Approximate values from a learned model:

| Formula | Symmetry | Case | Functional | Remark | Result |
|---|---|---|---|---|---|
| GeHg2Se4 | I-4, No. 82 | Se_i diffusion, path: the easiest | ML-r2SCAN on a learned potential's paths | - | diffusion barrier 0.44 eV |
| SiO2/HfO2 (amorphous, oxide dipole layer with Ag/Lu = 50/50, Ag + Lu dose: 3.6×10¹⁴ atoms/cm²) | - | - | ML-DFT-r2SCAN | a learned potential made the glass; this method failed a lab check; the HfO2 is largely crystalline | threshold voltage shift -0.804 V |
| B6CaO18Sr6Zr | R-3, No. 148 | N_O defect | ML-r2SCAN with HSE06 band edges | further charges may be stable | acceptor ionization energy (0/-1) 2.26 eV |
| B32 LiGa (100)/cubic ZnSe (110) junction | - | - | ML-r2SCAN+rVV10 | this method failed a lab check | work of separation per unit area 0.86 J/m2 |
| Zr3Re2B4 | P-6m2 | - | ML-DFT-r2SCAN | - | estimated E_gap 0.00 eV |
| Al2InN3 | P61, No. 169 | - | ML-DFT-r2SCAN | - | CBM effective mass 0.271 m_0 |
| O32Te7WZn8 | C2, No. 5 | V_O^{×} defect, O-rich | ML-r2SCAN+U | - | formation energy 1.60 eV |
| face-centered cubic Pd | - | dilute S solute | ML-DFT-r2SCAN | - | ΔH_sol (elemental solute reference) 0.29 eV |
| PdZn contact to AlSb (110) | - | - | ML-r2SCAN with HSE06 band edges | this method failed a lab check | Schottky barrier to the conduction band 0.93 eV |
| TiS3 monolayer in contact with HfN (100) | - | - | ML-r2SCAN+rVV10 with HSE06 band edges | this method failed a lab check | Schottky barrier to the conduction band 0.07 eV |
| W (110)/KCl (110) interface | - | - | ML-r2SCAN+rVV10 with HSE06 band edges | - | Schottky barrier to the conduction band 2.09 eV |
| Ag6Cu39Li12Mg | Im-3m, No. 229 | - | ML-DFT-r2SCAN | - | E_form -0.01 eV/atom |
| arsenic-antimony-tellurium-selenium glass (24 at.% As, 28 at.% Sb, 21 at.% Te and 27 at.% Se) | - | - | ML-r2SCAN+D3 | a learned potential made the glass | estimated Eg (without band tails) 1.21 eV |
| PbSc2Se4 | Ama2 | - | ML-r2SCAN+rVV10 | - | mean κ_lat at room temperature with no phonon–isotope scattering (r2SCAN phonon BTE) 0.95 W/(m·K) |
| Gd3Si5 on Ge(111) | - | - | ML-DFT-r2SCAN | - | interface energy -0.25 J/m2 |
| Ac2O3 | R-3c, No. 167 | - | ML-DFT-HSE06 | - | estimated E_gap 4.38 eV |
| PdTi7Si16O46(O2) | P2 | - | ML-DFT-HSE06 | - | estimated E_gap 3.05 eV |
| Al3Ca on amorphous HfO2 | - | - | ML-DFT-r2SCAN | a learned potential made the glass | work per unit area to separate the interface without relaxation 2.07 J/m2 |
| Ag2As2Cl15Cs4In | P-6c2, No. 188 | - | ML-DFT-HSE06 | - | estimated E_gap 2.82 eV |
| PCdO2Cl | P21/m | (100) surface | ML-r2SCAN+rVV10 | - | ionisation energy 7.26 eV |
| Na2CaCeF8 | I-4m2 | Ca and Na on each other's sites, charge: 0 | ML-r2SCAN+U | - | site-exchange energy for two neighboring atoms 0.24 eV |
| monolayer PdSe2 on Pd(110) | - | - | ML-r2SCAN+rVV10 | - | energy per unit area to separate the interface into unrelaxed slabs 1.90 J/m2 |
| IGZO glass (Zn:Ga:In = 48:41:11) | - | - | ML-r2SCAN+rVV10 | a learned potential made the glass | modulus of elasticity 99 GPa |
| GeLiS2 | P-1, No. 2 | Li_i diffusion, ion charge: 1, path: the easiest | ML-r2SCAN+rVV10 on a learned potential's paths | - | diffusion barrier 0.30 eV |